Learned estimates of DFT results for known or invented materials:

[ML-HSE06] Pd1 Pt5 Te12 (C2/m): estimated band gap = 0.0 eV
[ML-HSE06] B10 S4 Sb4 Se6 Sn5 Te6 (P2_1/c): estimated band gap = 1.1 eV
[ML-GW (G₀W₀@r2SCAN)] Ti7V16SiO56 (R-3): estimated band gap = 3.7 eV
[an ML model of an optimally tuned hybrid with spin-orbit coupling] CaZn3S4 (P3m1): estimated band gap = 3.6 eV